Machine-learning estimates, not calculations

1. P6_3/mmc technetium(0001) on top of Pm-3n V3Sb(110): ML-estimated r2SCAN+rVV10 ideal work of separation 5.5 J/m^2
2. P-62m tantalum nitride (10-11) on top of Pnma nickel germanide (001): ML-estimated r2SCAN+rVV10 ideal work of separation 2.5 J/m^2